(211)-oriented P3Sb4 surface in #62; ML-r2SCAN; surface energy: 0.22 J/m2
CrVO4-type TlPO4; ML-HSE06; estimated band-gap energy: 2.58 eV
CsTlZnB2O5 in #2; ML-HSE06; estimated band-gap energy: 4.70 eV
HfZn3Ga3 in P4/mmm; ML-r2SCAN; E_f: -0.14 eV atom⁻¹